BaBi<sub>3</sub>O<sub>4</sub>SeBr (P4/nmm, tetragonal), at T = 300 K; ML-r2SCAN; κ<sub>lat</sub> without phonon-isotope scattering: 2.39 W/mK
Rb<sub>2</sub>TeCl<sub>6</sub> (110)/cubic CdS (110) heterojunction; ML-r2SCAN+rVV10 with HSE06 band edges; valence band offset (film relative to the substrate): -0.99 eV
TiAl (101) bonded to BaWO<sub>4</sub> (001); ML-r2SCAN+rVV10 with HSE06 band edges; Schottky barrier Φ<sub>n</sub>: 1.36 eV
Li<sub>6</sub>CoIrO<sub>6</sub> (P-1, triclinic); ML-HSE06; predicted E<sub>g</sub>: 1.69 eV
Ti2NbIn (P4/mmm), (113) surface; ML-r2SCAN; energy of adsorption of H<sub>2</sub>O (r²SCAN meta-GGA): -1.05 eV
Pb<sub>2</sub>AuCl<sub>7</sub>(010) (P-1, triclinic); ML-r2SCAN+rVV10; ionization potential (IP): 7.62 eV
CsNaHfTe<sub>3</sub>(110) (C2/c, monoclinic); an ML model of the study of adsorption in HSE06 (starting from r2SCAN+rVV10's structures); adsorption energy E<sub>ads</sub> of CO calculated with the HSE06 hybrid functional: -0.32 eV
Cd<sub>0.9375</sub>Mg<sub>0.0625</sub>Se/In<sub>0.25</sub>Al<sub>0.75</sub>As<sub>0.625</sub>Sb<sub>0.375</sub> heterostructure grown on GaSb(001); ML-HSE06 with spin–orbit coupling (remark: this method failed a lab check); valence band offset (first layer relative to the second layer): -1.02 eV